Every entry in this file is a machine-learned estimate of what the listed functional would return, not a calculated or measured result. Some random noise has been added.

Q: What is the ML-estimated DFT-r2SCAN best-site segregation energy for chromium at an interstitial site at the interface of SiGe(001) with an overlayer of a-Hf$_{0.9}$Si$_{0.1}$O$_{1.45}$N$_{0.36}$ (remark: an idealized interface; a learned potential made the glass)? A: about -2.80 eV.
Note on an interface between Er$_{5}$Si$_{3}$ (Mn5Si3 type) and Si(001) containing the Ag_i defect (remark: an idealized interface): segregation energy (negative when the best interface site is more stable than a site inside the semiconductor) with ML-estimated DFT-r2SCAN is -2.8 eV.
The interfacial work of separation obtained with ML-estimated r2SCAN+rVV10 for the Cu(111)-on-tetragonal zirconia-structured ZrO$_{2}$(101) interface carrying an amount of boron equivalent to 2/3 ML (remark: this method failed a lab check: a work of adhesion's change between two substrates) is 1.17 J m-2.
[ML-estimated DFT-HSE06] The E_bind (positive if bound) for neutral pair from neutral constituents for H_P-Znᵢ in GaP (gallium monophosphide) is 3.0 eV.
What does ML-estimated DFT-HSE06 give for the binding energy (positive if they attract) (between neutral defects) of the vacancy-Au pair (Vac(S)–Au(Zn)) in cubic ZnS? 3.9 eV.
[ML-estimated DFT-HSE06] The binding energy of the complex (energy released on pairing) for neutral pair from neutral constituents for substitutional nitrogen on the silicon site complexed with the zirconium interstitial in zincblende Si0.5Ge0.5 (alloy with ordered site occupancy) is about 2.5 eV.
For the binding energy E_b for neutral defects (isolated defects minus complex) for a vacancy of O next to Zr on Si's site in Si2N2O (Cmc21), the ML-estimated DFT-HSE06 value is 0.13 eV.
The Eb (positive means attraction) for neutral pair from neutral constituents that ML-estimated DFT-HSE06 assigns to the nitrogen–tin complex (Nᵢ–Sn_Zr) in monoclinic zirconium(IV) oxide is about 0.52 eV.
